formula	symmetry	method	formation enthalpy [eV per atom]
CaBe2Ge2-type LaNi<sub>2</sub>As<sub>2</sub>	-	ML-r²SCAN	-0.92
Hf<sub>2</sub>In<sub>4</sub>Sn<sub>3</sub>Mo<sub>2</sub>O<sub>20</sub>	P-1	ML-r2SCANh	-2.25
Al17PN18	P3m1	ML-HSE06+D3	-1.47
Cs2WO2F4	C2/m	ML-r²SCAN	-2.89
Nb<sub>3</sub>Hf<sub>3</sub>C<sub>5</sub>	C2/m	ML-r²SCAN	-0.87
ordered Mg<sub>0.8</sub>Zn<sub>0.2</sub>S	R3m	ML-r2SCAN+rVV10	-1.50
ZrMnZn<sub>4</sub>	F-43m	ML-r²SCAN	-0.21
SrMg<sub>9</sub>Ag<sub>2</sub>	I4<sub>1</sub>/amd	ML-r²SCAN	-0.11
Mg<sub>9</sub>Zn<sub>3</sub>Te<sub>4</sub>S<sub>8</sub>	Cmc2<sub>1</sub>	ML-r²SCAN	-1.28
FeTc	Pm-3m	ML-LDA	0.11
Y<sub>4</sub>Ru<sub>2</sub>Rh	R-3m	ML-r²SCAN	-0.46
Ga<sub>2</sub>TeS<sub>2</sub>	R3m	ML-HSE06+D3	-0.60